A fitted model's guesses for possibly hypothetical materials:

Calculations on AlFeGe<sub>8</sub>Rh<sub>3</sub>O<sub>3</sub> (space group #156) with ML-r2SCAN yield a shear modulus of 45.5 GPa.